1. Cu2InAlS4 in I-42m: ML-DFT-r2SCAN mean electron effective mass 0.209 m_e
2. Na2(NH3)Te in C2/m: ML-vdW-DF3-opt2 formation energy -0.54 eV/atom
3. Hf0.7In0.24La0.06O1.85 glass: ML-r2SCAN with HSE06's shift (remark: a learned potential made the glass; this method failed a lab check) estimated Tauc gap 4.59 eV
4. La5AuIn4 in P-6m2: ML-DFT-r2SCAN formation energy -0.64 eV/atom
5. Sc3Sn2SbTe8 in P21: ML-r2SCAN+rVV10 static dielectric constant 42.7
6. La3CrGe3Pd5W4 in P31m: ML-DFT-r2SCAN bulk modulus 132 GPa
7. RuY/amorphous HfO2 stack: ML-DFT-r2SCAN (remark: a learned potential made the glass) unrelaxed work of separation 3.25 J/m²
8. WSe2 in P63/mmc, interstitial H: ML-DFT-r2SCAN (remark: further charges may be stable) transition level above valence band (+1/0) 1.15 eV
9. ZrTiAlZn in Fm-3m: ML-DFT-r2SCAN shear modulus 45.5 GPa
10. LaScxLu1−xO3 (x = 0.5)/LaAlxSc1−xO3 (x = 0.5) interface, pseudomorphic on Ba0.5Sr0.5TiO3(001): an ML model of a dielectric-dependent hybrid + SOC (remark: this method failed a lab check) electron barrier from the first layer into the second -0.33 eV
11. Mg3ZnTe4 in Pmm2, Te vacancy, in the growth that favours it most: ML-r2SCAN+rVV10 with HSE06 band edges (remark: further charges may be stable) formation energy with Fermi level in mid gap 2.63 eV
12. amorphous Sr33Y31Si30Ta6 oxide: ML-DFT-r2SCAN (remark: a learned potential made the glass) formation energy -3.36 eV/atom